{"compound": "Co4SrBa3O12(10-2) slab", "space_group": "No. 6", "system": "from the bulk band edges", "method": "ML-HSE06", "ionization potential (IP) [eV]": 5.75}
{"compound": "58.2SiO2-21.3Al2O3-20.6La2O3 glass (mol%)", "method": "ML-HSE06", "remark": "a learned potential made the glass", "estimated bandgap with tail states [eV]": 5.64}
{"compound": "Al9MgSc2", "space_group": "No. 123", "method": "ML-r2SCAN", "Drude plasma frequency [eV]": 5.62}
{"compound": "NaGaGe2Br6", "space_group": "R3", "method": "ML-r2SCAN+rVV10", "average electron effective mass [m0]": 0.88}
{"compound": "Mg0.47Si0.42Sc0.11O1.225N0.167 glass", "method": "an ML model of a learned potential", "density [g/cc]": 2.87}
{"compound": "Th", "space_group": "No. 223", "method": "ML-r2SCAN", "bulk elastic modulus [GPa]": 58}
{"compound": "LaNiAsPdO6", "space_group": "No. 33", "method": "ML-r2SCAN+U", "effective hole mass [m0]": 5.0}
{"compound": "BiCuP2Te6", "space_group": "R-3", "method": "ML-r2SCAN+rVV10", "average electron effective mass [m0]": 0.37}
{"compound": "Ba2Zr3Ge6Se2O24", "space_group": "C2/c", "method": "ML-r2SCANh", "static relative permittivity": 13.2}
{"compound": "Ge4PdPt3Se12S4", "space_group": "No. 62", "method": "ML-r2SCAN+rVV10", "remark": "without LO-TO splitting", "highest-frequency Γ mode without LO–TO splitting [cm-1]": 383}
{"compound": "Sn3Ag8Ga3Mg2Sr2Sb2", "space_group": "No. 65", "method": "ML-r2SCAN", "Drude plasma frequency [eV]": 4.11}
{"compound": "W2TaRbSe6", "space_group": "No. 189", "method": "ML-r2SCAN+rVV10", "average electron effective mass [m0]": 0.92}
{"compound": "Ge18Se73S9 glass", "method": "ML-r2SCAN", "remark": "a learned potential made the glass", "static k value": 7.45}
{"compound": "Bi3AgBa2", "space_group": "No. 25", "method": "ML-r2SCAN+rVV10", "bulk elastic modulus [GPa]": 35.4}
{"compound": "BaSc5SiPt2Au3", "space_group": "No. 83", "method": "ML-PBEsol", "estimated VBM–CBM gap [eV]": 0.00}
{"compound": "SnO monolayer contacted by Mo(111)", "method": "ML-r2SCAN+rVV10 with HSE06 band edges", "remark": "this method failed a lab check", "Schottky barrier height for electrons [eV]": 1.82}
{"compound": "MgCa2GeS4", "space_group": "No. 156", "method": "ML-r2SCAN", "electronic contribution to the dielectric constant from r2SCAN": 6.52}
{"compound": "ZnSrPH", "space_group": "No. 129", "method": "ML-r2SCAN", "average electron effective mass [m0]": 0.29}
{"compound": "Rb2CeYS4", "space_group": "P2/m", "method": "ML-r2SCAN+rVV10", "bulk elastic modulus [GPa]": 46.1}
{"compound": "Cu2TlO2", "space_group": "No. 57", "system": "Tl_Cu defect", "method": "ML-r2SCAN with HSE06 band edges", "remark": "further charges may be stable", "E(0/-) - E_VBM [eV]": 1.57}
{"compound": "AlZnLa3S7", "space_group": "No. 4", "method": "ML-r2SCAN", "formation energy per atom [eV per atom]": -2.00}
{"compound": "Fe78P13Ni6B3 glass", "method": "ML-r2SCAN", "remark": "a learned potential made the glass; the modulus is about 15% above a fully relaxed glass's", "Young's modulus E [GPa]": 145}
{"compound": "41.6GeO2-20.1Al2O3-14.1Na2O-24.2SiO2 glass (mol%)", "method": "ML-r2SCAN+rVV10", "remark": "a learned potential made the glass", "Young's modulus E [GPa]": 68}
{"compound": "amorphous Ge67Zr20Hf13 oxide", "method": "ML-r2SCAN with HSE06's shift", "remark": "a learned potential made the glass; this method failed a lab check", "estimated Tauc gap [eV]": 5.03}